# Properties predicted by machine learning (not first-principles results)

formula & space group & theory & formation energy from the elements [eV/atom] \\
\hline
trigonal YAsO$_{4}$ (yttrium arsenate) & P$\bar{3}$ & ML-r²SCAN & -2.5 \\
monoclinic ZnGaVO$_{4}$ & C2/m & ML-r²SCAN+U & -2.2 \\
orthorhombic Mn$_{2}$SnSiO$_{6}$ & Pnma & ML-r²SCAN+U & -2.3 \\
triclinic Ag$_{3}$BiSb$_{2}$S$_{6}$ & P$\bar{1}$ & ML-r²SCAN & -0.3 \\